A fitted model's guesses for known or invented materials:

Q: What does ML-r²SCAN give for the (310) surface plane of Fe-Rh-Au compound FeRhAu2 (space group P4mm, #99)?
A: The surface energy σ is 1.5 J/m2.

Task: estimate the ML-r²SCAN result for BaRh2O6 (barium rhodium oxide) (space group P-31m, #162).
Answer: intraband plasma frequency 0.8 eV

Task: estimate the ML-r²SCAN result for CdBeBr4 (cadmium beryllium bromide) (space group Cmcm, #63).
Answer: κL (avg., isotopically pure, 300 K, r2SCAN-BTE) 0.9 W/(m K)

Q: What does ML-r²SCAN give for Y8Ag2Ga (space group C2/m)?
A: The compression modulus is 51 GPa.

Q: What does ML-r²SCAN give for Ir2Ge3 (space group P63/mmc)?
A: The compression modulus is 169 GPa.

Q: What does ML-r²SCAN give for ScGeBi (space group Cmcm, #63)?
A: The compression modulus is 66 GPa.

Task: estimate the ML-r2SCAN+rVV10 result for a-S-Te-Sb-Ge (29 at.% Te, 21 at.% Sb and 18 at.% Ge, balance S) (remark: a learned potential made the glass).
Answer: formation energy E_f -0.1 eV per atom

Task: estimate the ML-r²SCAN result for a-Ti-Sn-O (cation ratio Ti:Sn = 74:26) (remark: a learned potential made the glass).
Answer: static dielectric constant 25

Q: What does ML-r²SCAN give for the (231) surface of SrCo2P2 (space group I4/m)?
A: The ΔE_Cl* (r2SCAN) is -2.0 eV.

Q: What does ML-r2SCAN+rVV10 with HSE06 band edges give for a selenium-on-cesium antisite defect in Cs2LiAgSe2 (cesium lithium silver selenide) (space group Ibam, #72) (remark: further charges may be stable)?
A: The trap level Et − Ev (0/1-) is 0.8 eV.

Q: What does ML-r2SCAN+rVV10 give for Si10H8CdAu2Br2N2 (space group P21/c, #14)?
A: The hole mass is 1.2 m₀.

Q: What does ML-r2SCAN+rVV10 with HSE06 band edges give for the interface between Zn(0001) and Hf-terminated orthorhombic perovskite-type SrHfO3(010)?
A: The Schottky barrier Φn is 2.4 eV.